Values estimated by a neural network for known or invented materials.

Calculations on antisite Ba on the Ca sublattice in barytocalcite Ba0.5Ca0.5CO3 (at the defect's most favorable μ limit) with ML-r2SCAN with HSE06 band edges (remark: further charges may be stable) yield a ΔHf (EF = E_VBM + Eg/2) of 1.12 eV.

With ML-HSE06 hybrid DFT, we obtain for a (010) slab of MnCs4As2Se8 (P-1, No. 2) (from the bulk band edges) a valence band maximum below the vacuum level of 4.45 eV.